Estimates, from a fitted model

Columns: ML-estimated phonon thermal conductivity [W/(m K)]; ML-estimated shear modulus G [GPa]; ML-estimated Debye temperature [kelvin]
RuGe0.1Sb2Te0.9: 1.33 40 240
Ag2GeSb2Te7Zn: 0.402 14 160
MgTa6Bi2O19: 1.61 68 380
Ag9Cu2Fe2S16Sb3: 0.66 16 210
C0.97CoGe0.03: 14.8 120 620
IIrSn: 4.75 52 240
GdNi0.88Co0.12Sb: 2.88 52 290
AlBa3Sb3: 0.86 18 180
GeSb2Se4: 0.57 21 200
V2.64Co0.36Si: 14.8 100 580
BiS3Si: 1.80 17 220
Eu2CdSb2: 0.55 24 190
La3Sb3Se (I-43d, No. 220): 1.76 33 230
Rb0.032Nb0.768FeSb: 8.0 76 350
NbP4Rb7: 0.62 7.8 160
Eu0.96Ru0.2Fe3.8Sb11.94: 1.54 53 280
Ag2GeHgTe4: 0.400 14 150
LuGa0.8Al1.2 (Fd-3m): 5.6 57 330
Pt0.995Rh0.005In2: 4.48 30 210
Cd5Bi3: 0.412 9 110
Bi3SbSe7Sn: 0.67 20 180
CsMgSb (P4/nmm, No. 129): 1.82 13 190
Ir2PrSn4 (Pnma, No. 62): 2.01 47 240
Cs6S25Ta4: 0.95 10 170
NbORu2: 11.0 120 400
CuSbZn: 2.55 31 250
B2Sb6Sr5: 1.14 20 200
Mg3SiO: 5.5 62 630
ZrMnSn: 5.5 60 330
YRhSi (Pnma): 6.3 67 370
RuGe0.14Sb2Te0.86: 1.29 41 240
Sb2Ir0.01Pd0.99: 3.80 37 240